Estimates, from a fitted model

# ML-estimated static dielectric constant; ML-estimated melting point [kelvin]; ML-estimated highest phonon frequency [THz]; ML-estimated band gap energy [eV]
Na₂BaGe₂O₆: 8.7, 1317, 26, 4.55
ZnMnLa₂S₆: 20.8, 1487, 11, 1.88
MgTiNb2O8: 24.9, 1790, 26, 3.63
Nb₃YSr₃O₁₂ [R3̄, No. 148]: 34.3, 1841, 26, 4.17
TaNaS₃: 35.0, 1163, 12, 1.33
LiSiBS4: 7.3, 1097, 21, 4.02
Ta₂SrNa₂O₇: 38.5, 1799, 26, 3.85
Cd₀.₅₁Ni₀.₄₉O: 15.2, 1718, 13, 2.16
ScNaAs₂H₂O₈: 8.8, 1070, 50, 4.97
Cd₂Rb₄ICl₇: 7.0, 793, 7.3, 4.30
LiBrO₃ [P6₃, No. 173]: 6.5, 566, 25, 5.50
Mg₀.₉Be₀.₁O: 10.2, 2507, 19, 7.65
MoSc₂O₆: 27.1, 2035, 26, 3.30
GePbWO₆ [P312, No. 149]: 35.8, 1346, 27, 3.49
Au₆ReLa₂KO₁₆: 10.4, 1309, 23, 1.94
PrHS2O8: 8.4, 937, 59, 7.22
VMnKS₄: 9.8, 1076, 14, 1.19
Al₀.₇₆B₀.₂₄N: 9.6, 2116, 29, 5.97
BrCl5 [Cmc21]: 3.65, 186, 15, 2.88
TaCa₃Li₃GeO₅: 14.2, 1720, 22, 2.29
KBiMoWO8: 25.0, 1164, 29, 3.08
NiY₂CaO₅: 18.9, 2288, 23, 2.69
AgBS₂: 8.3, 1023, 21, 3.36
Pr0.03La0.97N0.94: 95, 2258, 9.5, 1.39
K10V6Ga3IO27: 8.7, 1164, 29, 3.22
Cs2PtN3: 8.6, 915, 40, 1.52
LuSr₄B₃O₁₀: 10.4, 1807, 40, 5.99
Pb₂ZnSr₂O₇: 17.7, 1535, 19, 2.24
SrZr(PO4)2: 9.9, 1727, 36, 5.73
Yb₃PCl₁₄: 5.7, 658, 15, 3.30
Fe3CoO6: 19.4, 1715, 20, 1.80
ZrPrScO₅: 21.3, 2410, 23, 4.68